Properties predicted by machine learning for real and hypothetical materials:

CoFe3NbSc in R3m, no. 160 / ML-r2SCAN / free-carrier plasma energy without interband screening 3.19 eV
Pt6CoFe in P4/mmm, no. 123 / ML-r2SCAN / free-carrier plasma energy without interband screening 5.91 eV
LaSiO2 in R-3m / ML-r2SCAN / free-carrier plasma energy without interband screening 3.36 eV
Ag3LaSe4 in Cmmm / ML-r2SCAN+rVV10 / free-carrier plasma energy without interband screening 3.32 eV